Estimates, from a fitted model

For each compound: ML-estimated hardness [GPa]; ML-estimated coefficient of linear thermal expansion [ppm/°C]; ML-estimated Debye temperature [K]
GeNi₂ [Fd3̄m, No. 227] is 4.2, 14.8, 334
Zr0.57Ta0.43B2 is 21, 5.8, 780
FeZn2C4Br2O4 is 3.4, 11.6, 239
RhN₂ is 25, 4.9, 692
Y₀.₃₅Zr₀.₆₅O₁.₉₂₅ is 11, 8.3, 562
Pd₂C is 4.0, 13.0, 273
PtAs is 4.4, 10.7, 196
Fe₂RuB₂ is 12, 9.2, 538
Al2GeP3ZnAs is 8, 5.2, 424
Ta₀.₈₇Zr₀.₁₃C [Fm3̄m, No. 225] is 23, 7.0, 607
Dy₃VO₇ is 9, 8.8, 419
Ta₄InSb₃O₁₉ is 9, 4.2, 431
Ti₃B₇ is 29, 6.8, 1211
B₆Ir is 25, 6.5, 667
Sn₃Sb₂Te₆ is 0.62, 19.2, 168
Hf₀.₃B₂Nb₀.₇ [P6/mmm, No. 191] is 23, 6.7, 785